- cubic CdS(100) deposited on Cu2CdGeTe4(001): ML-r2SCAN+rVV10 with HSE06 band edges valence offset (film less substrate) -0.9 eV
- Ba3P4(110) deposited on BaMg2Sb2(0001): ML-r2SCAN+rVV10 with HSE06 band edges valence offset (film less substrate) -0.2 eV
- CaMoO4(101) deposited on WSe2(0001), coincidence cell 2: ML-r2SCAN+rVV10 with HSE06 band edges valence offset (film less substrate) -1.9 eV
- Sr2ZnN2(001) deposited on SrZn2As2(0001): ML-r2SCAN+rVV10 with HSE06 band edges valence offset (film less substrate) -0.5 eV
- MgSe(100) deposited on ZnGeN2(010): ML-r2SCAN+rVV10 with HSE06 band edges valence offset (film less substrate) 0.5 eV
- cubic CdSe(110) deposited on RbLuO2(10-14): ML-r2SCAN+rVV10 with HSE06 band edges valence offset (film less substrate) 0.3 eV
- ThOS(001) deposited on monoclinic Al2O3(100): ML-r2SCAN+rVV10 with HSE06 band edges valence offset (film less substrate) 0.8 eV
- I41/amd NbBO4(110) on Pnma YCuS2(001): ML-r2SCAN+rVV10 with HSE06 band edges valence offset (film less substrate) -2.9 eV
- CaGeN2(001) deposited on ZnSnP2(100): ML-r2SCAN+rVV10 with HSE06 band edges valence offset (film less substrate) -1.2 eV
- CaWO4(001) deposited on MgB4(100), coincidence cell 2: ML-r2SCAN+rVV10 with HSE06 band edges valence offset (film less substrate) -5.4 eV
- Ba2CaWO6(101) deposited on LaYO3(110): ML-r2SCAN+rVV10 with HSE06 band edges valence offset (film less substrate) 0.0 eV
- hexagonal BN(0001) deposited on BaMg2As2(10-11): ML-r2SCAN+rVV10 with HSE06 band edges valence offset (film less substrate) -3.3 eV
- BeO(0001)A deposited on As2Te3(001): ML-r2SCAN+rVV10 with HSE06 band edges valence offset (film less substrate) -3.5 eV
- SrMg2As2(0001) deposited on HfSe3(001): ML-r2SCAN+rVV10 with HSE06 band edges valence offset (film less substrate) 0.5 eV
- NbFeSb(110) deposited on Cu2O(110): ML-r2SCAN+rVV10 with HSE06 band edges valence offset (film less substrate) 0.7 eV
- La2Hf2O7(110) deposited on Cu2ZnSnS4(001): ML-r2SCAN+rVV10 with HSE06 band edges valence offset (film less substrate) -2.5 eV